Surrogate-model predictions

alpha-Al2O3 (space group R-3c), gallium substituting for aluminum next to lanthanum on the aluminum site / ML-HSE06 / Fermi-level-dependent binding energy at mid-gap 0.1 eV
monoclinic HfO2, F occupying one O site directly beside the Mn_i defect / ML-predicted HSE06 / complex binding energy for total charge +3 -0.4 eV
SiC (space group F-43m), F hopping via vacancies, 3C, on C's site, paired with a vacancy of C, charge 0 / ML-predicted r2SCAN / long-range migration barrier 3.96 eV